Machine-learning estimates (not simulated directly):

formula	symmetry	method	CIE 1976 lightness
AlZn6La	Amm2, orthorhombic	ML-r2SCAN meta-GGA	85.9
In2MgCa2Sb6P2	I-42m, tetragonal	ML-r²SCAN+rVV10	71.9
Ta5Hf4	I4/mmm, tetragonal	ML-r2SCAN meta-GGA	73.9
AlLa3	P63/mmc, hexagonal	ML-r2SCAN meta-GGA	85.0
HfGe2Ni2	Pmmn	ML-r2SCAN meta-GGA	76.6
Cu2IrMg3	P-3m1, trigonal	ML-r2SCAN meta-GGA	86.0
Al2Ir9V	P4/mmm, tetragonal	ML-r2SCAN meta-GGA	84.7
Ni5Pd	C2/m, monoclinic	ML-r2SCAN meta-GGA	86.7
ZnRbCs2F6	Fm-3m, cubic	ML-r2SCAN meta-GGA	33.1
SnGe4Se5	C2/m, monoclinic	ML-r2SCAN meta-GGA	86.8
Nb2WCo9	P4/mmm	ML-r2SCAN meta-GGA	85.1
AgHf2SrN	P4/mmm, tetragonal	ML-r2SCAN meta-GGA	74.0